ZrZn₄Ag (space group F4̄3m), (110) slab
functional: ML-r2SCAN+rVV10
surface energy: 1.60 J/m2

SrCaBr4 (space group P2/c), (110) surface
functional: ML-r2SCAN+rVV10
ionization potential: 7.26 eV

LaS/3C-SiC(001) interface
functional: ML-r2SCAN with HSE06 band edges
remark: this method failed a lab check
electron barrier: 0.67 eV

Y₁₅Sc₂Co₂Ge₆Sb₅ (space group Cm), (201̄) slab
functional: ML-r2SCAN
work function: 3.35 eV

Sb3IrB2 (space group C2/m)
functional: ML-r2SCAN
shear modulus: 78 GPa

MgSb₂Se₄ (space group C2/m), antimony vacancy
functional: ML-DD-RSH-CAM
remark: further charges may be stable
transition level above valence band (0/-1): 0.18 eV

Cs₂K₄Pd₃C₆ (space group C222₁)
functional: ML-r2SCAN
electronic permittivity: 5.10

SiSnGe2 (space group P21)
functional: ML-r2SCAN
mean lattice thermal conductivity with one isotope of each element at 300 K by the Boltzmann equation in r2SCAN: 16.6 W/(m K)

Hf5Ru6Al (space group Immm), (101) surface
functional: ML-r2SCAN
surface energy: 2.81 J/m2

LiCd₂InSb₄ (space group Pc)
functional: ML-r2SCAN+rVV10
formation energy: -0.18 eV/atom

Gd₇TiRu₁₆O₄₈ (space group P3̄1m)
functional: ML-r2SCAN
formation energy: -1.87 eV/atom

Sm₂TlSe (space group Fm3̄m), (331) slab
functional: ML-r2SCAN
work function: 3.29 eV